Surrogate-model predictions

formula & theory & remark & work of interfacial separation [J m⁻²] \\
\hline
R-3m Ba$_{3}$P$_{2}$O$_{8}$(0001)/Fm-3m Na$_{2}$Se(111) & ML-estimated r2SCAN+rVV10 & - & 0.4 \\
P6$_{3}$mc CuI(11-20)/C2/c Ta$_{2}$O$_{5}$(111) & ML-estimated r2SCAN+rVV10 & - & 0.4 \\
P4$_{2}$/mnm RuO$_{2}$(110)/P-6m2 LiPd(0001) & ML-estimated r2SCAN+rVV10 & - & 3.5 \\
P6$_{3}$/mmc Zr(0001)/Imm2 Cu$_{2}$SnTe$_{3}$(010) & ML-estimated r2SCAN+rVV10 & - & 2.3 \\
Fm-3m NaF(100)/Fm-3m RbF(100) & ML-estimated r2SCAN+rVV10 & - & 0.3 \\
P6$_{3}$/mmc Be(0001)/Pm-3m Cu$_{3}$Au(100) & ML-estimated r2SCAN+rVV10 & - & 3.5 \\
Fm-3m Ir(111)/Fm-3m Pb(111) & ML-estimated r2SCAN+rVV10 & - & 2.9 \\
P6/mmm TaB$_{2}$(0001)/Pnma Pd$_{3}$B(001) & ML-estimated r2SCAN+rVV10 & - & 4.4 \\
P6$_{3}$/mmc Zr$_{3}$Al$_{3}$C$_{5}$(0001)/Fdd2 PtF$_{4}$(100) & ML-estimated r2SCAN+rVV10 & this method failed a lab check: work of separation & 4.2 \\
P4/ncc Sr$_{3}$SiO$_{5}$(100)/P2$_{1}$2$_{1}$2$_{1}$ ZnO$_{2}$H$_{2}$(001) & ML-estimated r2SCAN+rVV10 & - & 1 \\
Pnma TiB(101)/Pm-3m Ti$_{3}$AlC(100) & ML-estimated r2SCAN+rVV10 & - & 4.4 \\
Fm-3m Cu(100)/Fd-3m Pd$_{13}$Te$_{3}$(100) & ML-estimated r2SCAN+rVV10 & - & 3.1 \\
P4/mmm CoPt(101)/P6$_{3}$/mmc WS$_{2}$(0001) & ML-estimated r2SCAN+rVV10 & this method failed a lab check: work of separation & 1 \\
Ia-3 La2O3(110) on F-43m ZnSe(110) & ML-estimated r2SCAN+rVV10 & - & 1.2 \\
Fm-3m Cu(100) on Pca21 CoAsS(010) & ML-estimated r2SCAN+rVV10 & this method failed a lab check: work of separation & 1.9 \\
Pm-3m YMg(110)/R-3m KNdS$_{2}$(0001) & ML-estimated r2SCAN+rVV10 & this method failed a lab check: work of separation & 0.3 \\